{"formula": "BaSiAsP", "sg": "Cc, #9", "case": "vacant silicon site (Va_Si)", "xc": "ML-HSE06", "remark": "further charges may be stable", "transition level ε(+/0) measured from the VBM [eV]": 0.57}
{"formula": "bismuth telluride (Bi₂Te₃)", "sg": "R3̄m, #166", "case": "tin at the tellurium position (Sn_Te)", "xc": "ML-HSE06", "remark": "further charges may be stable", "transition level ε(+/0) measured from the VBM [eV]": 0.30}
{"formula": "SCl₂O₆", "sg": "P1, #1", "case": "oxygen self-interstitial (Oᵢ)", "xc": "ML-HSE06", "remark": "further charges may be stable", "transition level ε(+/0) measured from the VBM [eV]": 1.20}
{"formula": "Na(NH₃)BH₄", "sg": "Pnma, #62", "case": "vacant hydrogen site (Va_H)", "xc": "ML-DD-RSH-CAM", "remark": "further charges may be stable", "transition level ε(+/0) measured from the VBM [eV]": 6.43}